Estimated by a model fitted to DFT

compound	functional	remark	work of separation [J/m²]
hexagonal Zr₅Al₃C(10-10)/tetragonal Ba₃TiS₅(001) interface	ML-predicted r2SCAN+rVV10	this method failed a lab check: work of separation	1.22
trigonal MgI₂(0001)/B1 KF(100) interface	ML-predicted r2SCAN+rVV10	-	0.16
NaCl-type ThP(100)/hexagonal CdS(10-10) interface	ML-predicted r2SCAN+rVV10	this method failed a lab check: work of separation	0.9
monoclinic Gd₃BiO₃(100)/cubic RuS₂(100) interface	ML-predicted r2SCAN+rVV10	-	1.45
cubic Co₂MnSi(110)/monoclinic MoO₂(010) interface	ML-predicted r2SCAN+rVV10	-	1.75
Ca(001) on a C-ended W₂C(110) (ζ-Fe2N type) substrate	ML-predicted r2SCAN+rVV10	this method has passed no lab check, and failed one on pairs that react	2.65
CaCu5-type ThIr₅(0001)/cubic TbHg(111) interface	ML-predicted r2SCAN+rVV10	-	4.72
hexagonal MoP(10-10)/cubic MgSe₂(100) interface	ML-predicted r2SCAN+rVV10	this method failed a lab check: work of separation	0.97
tetragonal AgGaSe₂(101)/1:2 ordered perovskite Ba₃MgNb₂O₉(10-12) interface	ML-predicted r2SCAN+rVV10	-	1.01
Fm-3m TiN(100) on P-3m1 Co2AlSi2(11-20)	ML-predicted r2SCAN+rVV10	-	1.77
cubic TiIr₃(100)/tetragonal TiGa₃(001) interface	ML-predicted r2SCAN+rVV10	-	5.91
Fm-3m Co2FeAl(110) on Pm-3m YPt3(111)	ML-predicted r2SCAN+rVV10	-	3.56
R-3c CaCO3(10-11) on P21 HfZrO4(10-2) [ferroelectric hafnia (210)]	ML-predicted r2SCAN+rVV10	-	1.54
cubic PbSe(111)/rhombohedral MgTiO₃(0001) interface	ML-predicted r2SCAN+rVV10	-	0.83
cubic ZrB₁₂(111)/rutile-type RuO₂(101) interface	ML-predicted r2SCAN+rVV10	-	3.84
cubic SrPd₂(100)/TiO₂(100) (P4₂/mnm) interface	ML-predicted r2SCAN+rVV10	this method failed a lab check: work of separation	1.22
hexagonal TaSi₂(0001)/orthorhombic Sr₃Sn₂O₇(100) interface	ML-predicted r2SCAN+rVV10	this method failed a lab check: work of separation	1.62
TiO₂(100) (P4₂/mnm)/wurtzite-derived Mg₂PN₃(100) interface	ML-predicted r2SCAN+rVV10	-	0.83
C15 PrPt₂(110)/Th3P4-type Th₃Sb₄(110) interface	ML-predicted r2SCAN+rVV10	this method failed a lab check: work of separation	2.33
P63mc CuI(10-10) on P63/mmc InSe(0001)	ML-predicted r2SCAN+rVV10	-	0.17
orthorhombic Y₃Ge₅(010)/cubic BaMoO₃(100) interface	ML-predicted r2SCAN+rVV10	-	2.06
Fm-3m LaSe(100) on Fm-3m Tl2PtCl6(100)	ML-predicted r2SCAN+rVV10	this method failed a lab check: work of separation	0.74
cubic SrMg(110)/tetragonal NbP(103) interface	ML-predicted r2SCAN+rVV10	-	2.08
Ce(111) on a LaInO₃(010) (orthorhombic perovskite type) substrate	ML-predicted r2SCAN+rVV10	this method failed a lab check: a work of adhesion's change between two substrates	3.84
hexagonal Co(10-10)/D0a Cu₃Al(100) interface	ML-predicted r2SCAN+rVV10	-	3.44
tetragonal NbP(103)/orthorhombic CsPbBr₃(010) interface	ML-predicted r2SCAN+rVV10	this method failed a lab check: work of separation	0.68
monoclinic Pt₃Si(11-1)/MAX-phase Zr₂InN(0001) interface	ML-predicted r2SCAN+rVV10	-	5.34
hexagonal TaB₂(10-11)/tetragonal SrGa₄(101) interface	ML-predicted r2SCAN+rVV10	-	2.04
Ru(0001) on a VB(101) (CrB type) substrate	ML-predicted r2SCAN+rVV10	this method has passed no lab check, and failed one on pairs that react	4.8
cubic CoGa(110)/orthorhombic LaYO₃(100) interface	ML-predicted r2SCAN+rVV10	this method failed a lab check: work of separation	1.11
I4/mmm WSi2(110) on P63/mmc K3Bi(0001)	ML-predicted r2SCAN+rVV10	this method failed a lab check: work of separation	0.85
monoclinic YNbO₄(010)/tetragonal SrWO₄(112) interface	ML-predicted r2SCAN+rVV10	-	1.02